Estimates, from a fitted model

For each compound: ML-estimated linear thermal expansion coefficient [ppm/K]; ML-estimated bulk modulus [GPa]; ML-estimated shear modulus μ [GPa]; ML-estimated highest phonon frequency ω_max [cm-1]; ML-estimated Young's modulus [GPa]
RuSc<sub>2</sub>, 10.8 104 35.7 270 95
Nb0.6Ti0.4C0.87, 7.3 260 191 680 462
HO<sub>3</sub>Si<sub>2</sub>, 17.4 21.0 17.6 2000 42.2
Al<sub>2</sub>Hg<sub>3</sub>O<sub>12</sub>Si<sub>3</sub>, 6.6 160 71 1000 184
AgH<sub>3</sub>O<sub>5</sub>Se, 23.7 26.9 8.3 2400 21.8